# Machine-learning estimates for known or invented materials (not simulated directly)

[ML-r2SCAN+rVV10] a-Si54B46 (mass density 2.061 g cm⁻³) (remark: a learned potential made the glass): elastic modulus (E) = 120 GPa
[ML-r2SCAN+rVV10] amorphous As36Ta30Zn17In17 oxide (remark: a learned potential made the glass): elastic modulus (E) = 76 GPa
[ML-r2SCAN+rVV10] amorphous 47.1Nb2O5-30.9ZrO2-22.1GeO2 (mol%) (remark: a learned potential made the glass): elastic modulus (E) = 76 GPa
[ML-r2SCAN+rVV10] amorphous In49Sn42Ge9 oxide (remark: a learned potential made the glass): elastic modulus (E) = 113 GPa
[ML-r2SCAN+rVV10] a-Ga8Te85S7 (remark: a learned potential made the glass): elastic modulus (E) = 20.2 GPa
[ML-r2SCAN+rVV10] amorphous 91.9SnO2·8.1In2O3 (remark: a learned potential made the glass): elastic modulus (E) = 126 GPa
[ML-r2SCAN] amorphous Fe68P20Ta12 (remark: a learned potential made the glass; the modulus is about 15% above a fully relaxed glass's): elastic modulus (E) = 154 GPa
[ML-r2SCAN+rVV10] W95Ta5 amorphous alloy (mass density 2.440 g cm⁻³) (remark: a learned potential made the glass): elastic modulus (E) = 273 GPa